Surrogate-model predictions

compound; functional; remark; work of separation [J/m²]
gadolinium scandate (100) on platinum dioxide (100); surrogate r2SCAN+rVV10; -; 2.81
triiron aluminide (100) on wurtzite copper(I) iodide (10-10); surrogate r2SCAN+rVV10; this method failed a lab check: work of separation; 1.91
indium phosphide (100) on potassium hydride (110); surrogate r2SCAN+rVV10; -; 1.12
Fm-3m TaC(100) on C2/c LaNbO4(110); surrogate r2SCAN+rVV10; this method failed a lab check: work of separation; 1.01
V(110) on CaMoO4(112) (scheelite structure); surrogate r2SCAN+rVV10; this method failed a lab check: a work of adhesion's change between two substrates; 2.24
cadmium (0001) on Pt2B (10-10); surrogate r2SCAN+rVV10; -; 2.06
chromium (100) on LuRh2 (100); surrogate r2SCAN+rVV10; -; 4.05
iron (100) on zinc diselenide (100); surrogate r2SCAN+rVV10; this method failed a lab check: work of separation; 2.34
Ni(111) on HfGeO4(001) (scheelite structure); surrogate r2SCAN+rVV10; this method failed a lab check: a work of adhesion's change between two substrates; 1.31
HfIr3 (100) on Ir2Si (001); surrogate r2SCAN+rVV10; -; 4.97
hexagonal cobalt (10-10) on CaAgAs (0001); surrogate r2SCAN+rVV10; this method failed a lab check: work of separation; 1.34
P21/m Bi2In4S9(100) on Ibam SiS2(010); surrogate r2SCAN+rVV10; -; 0.16
tantalum hemicarbide (0001) on PdCoO2 (01-12); surrogate r2SCAN+rVV10; -; 4.19
yttrium monoselenide (100) on vanadium phosphide (10-10); surrogate r2SCAN+rVV10; -; 1.66
tantalum monoboride (001) on Ti3B4 (001); surrogate r2SCAN+rVV10; -; 4.24
R-3m RbErO2(10-14) on P21/m PbTi3O7(001); surrogate r2SCAN+rVV10; -; 1.59
monoclinic molybdenum dioxide (100) on RbTbS2 (10-14); surrogate r2SCAN+rVV10; this method failed a lab check: work of separation; 0.92
titanium aluminide (101) on CaCd2As2 (0001); surrogate r2SCAN+rVV10; this method failed a lab check: work of separation; 1.56
Fm-3m GeTe(110) on Pnma LaScO3(100); surrogate r2SCAN+rVV10; -; 0.96
CZTS (100) on bismuth metasilicate (100); surrogate r2SCAN+rVV10; -; 1.09
dimolybdenum carbide (010) on ruthenium (10-10); surrogate r2SCAN+rVV10; -; 5.17
zinc tungstate (010) (wolframite structure) with a copper (111) overlayer; surrogate r2SCAN+rVV10; this method failed a lab check: a work of adhesion's change between two substrates; 0.75
I-42m Zr3GeO8(001) on Fm-3m TbN(100); surrogate r2SCAN+rVV10; -; 1.78
P2/c Lu2WO6(100) on Pca21 ZrO2(210); surrogate r2SCAN+rVV10; -; 1.88
Fm-3m Pt(110) on Pnnm In4Te3(010); surrogate r2SCAN+rVV10; this method failed a lab check: work of separation; 1.87
holmium monotelluride (100) on lanthanum oxybromide (001); surrogate r2SCAN+rVV10; this method failed a lab check: work of separation; 0.54
zinc silicon nitride (010) on boron (01-12); surrogate r2SCAN+rVV10; -; 4.53
P-6m2 MoP(0001) on Amm2 BaTiO3(100); surrogate r2SCAN+rVV10; this method failed a lab check: work of separation; 3.2
Na(110) on SnO2-ended BaSnO3(001) (cubic perovskite structure); surrogate r2SCAN+rVV10; this method failed a lab check: a work of adhesion's change between two substrates; 1.83
Fd-3m LaRu2(110) on Im-3m K(100); surrogate r2SCAN+rVV10; -; 0.83
Cmcm YGe(111) on Cmcm NiB(010); surrogate r2SCAN+rVV10; -; 2.45
NbRh3 (110) on cubic lanthanum aluminate (110); surrogate r2SCAN+rVV10; this method failed a lab check: work of separation; 2.41